{"formula": "Bi1 O3 Sb1", "sg": "P4_2/m", "case": "vacant O site, in the growth that favours it most", "xc": "ML-r²SCAN+rVV10 with HSE06 band edges", "remark": "further charges may be stable", "formation energy with Fermi level in mid gap [eV]": 0.65}
{"formula": "amorphous As18Ga8Ge6Te68", "xc": "ML-r2SCAN", "remark": "a learned potential made the glass", "static dielectric constant": 25.7}
{"formula": "orthorhombic CsO(010) on top of monoclinic Ba2TiO4(001)", "xc": "ML-r²SCAN+rVV10 with HSE06 band edges", "valence offset (film less substrate) [eV]": 2.09}
{"formula": "Cu2 Hg1 Se2 Si1 Te2", "sg": "C2", "case": "Li at an interstitial site", "xc": "an ML model of the study of a defect (r²SCAN+rVV10, against HSE06's band edges)", "remark": "further charges may be stable", "defect's formation energy in mid-gap, under the growth that favours it [eV]": 0.86}
{"formula": "Au1 Rb1 S3 Sn1", "sg": "P-3m1", "xc": "ML-HSEsol", "predicted band gap [eV]": 1.72}
{"formula": "N16 Si8 Ta1 Tl1 W3", "sg": "R3m", "xc": "ML-HSE06", "predicted band gap [eV]": 1.98}
{"formula": "Cr6 Hf2 Pd3 S22(170) slab", "sg": "Cmcm", "xc": "ML-r2SCAN", "work function [eV]": 5.76}
{"formula": "Pd2BiSb", "sg": "P-6m2", "xc": "ML-r²SCAN+rVV10", "shear modulus [GPa]": 30.4}
{"formula": "F9 Nd7 S6(010) slab", "sg": "P2/c", "case": "from the bulk band edges", "xc": "ML-r²SCAN+rVV10", "remark": "4f levels left out", "ionization energy [eV]": 5.75}
{"formula": "At1 I7 Se4", "sg": "Pnnm", "xc": "ML-r2SCAN", "predicted band gap [eV]": 1.34}
{"formula": "amorphous Hf0.9Lu0.1O1.95 on top of single-layer MoS2", "xc": "ML-r²SCAN with hybrid band edges", "remark": "a learned potential made the glass; this method failed a lab check", "electron barrier [eV]": 2.46}
{"formula": "single-layer MoSSe (Se side down) in contact with AuAl2(111)", "xc": "ML-r²SCAN+rVV10", "unrelaxed work of separation [J/m²]": 0.58}
{"formula": "C3 Ta4 Zr1(11-22) slab", "sg": "P6_3/mmc", "xc": "ML-PBEsol", "work function [eV]": 3.82}
{"formula": "ScMg2Pd9", "sg": "P4/mmm", "xc": "ML-r2SCAN", "bulk modulus [GPa]": 148}
{"formula": "CoAl(110) on CaF2(110) (fluorite structure)", "xc": "ML-r²SCAN+rVV10 with HSE06 band edges", "electron barrier [eV]": 3.82}
{"formula": "Ga1 S4 Tl5", "sg": "Pmmn", "xc": "ML-r²SCAN and r²SCAN+rVV10", "electronic permittivity": 8.4}